{"formula": "Sr8Ga7Co7SbAu", "sg": "P-1", "case": "(111) surface", "xc": "ML-r²SCAN+rVV10", "surface energy [J/m²]": 0.86}
{"formula": "CoFe4Nb2Ta(0001) surface", "sg": "R3m", "xc": "ML-r2SCAN meta-GGA", "surface energy [J/m²]": 2.66}
{"formula": "Rb6(NiO4)(NiO3)", "sg": "P21", "case": "(10-2) surface", "xc": "ML-r2SCAN meta-GGA", "surface energy [J/m²]": 0.30}
{"formula": "TlP4N7(0 1 0) surface", "sg": "Pmn21", "xc": "ML-r2SCAN meta-GGA", "surface energy [J/m²]": 1.36}
{"formula": "Ru2TiTb(1 1 1) surface", "sg": "F-43m", "xc": "ML-r2SCAN meta-GGA", "surface energy [J/m²]": 1.74}
{"formula": "Al4ScBa3(1 0 0) surface", "sg": "Pmmn", "xc": "ML-r2SCAN meta-GGA", "surface energy [J/m²]": 0.61}
{"formula": "Rb3P3O2F16(1 -2 0) surface", "sg": "P-1", "xc": "ML-r²SCAN+rVV10", "surface energy [J/m²]": 0.19}
{"formula": "ordered Hf0.75Zr0.25O2(1 1 -1) surface", "sg": "P2", "xc": "ML-r2SCAN meta-GGA", "surface energy [J/m²]": 1.48}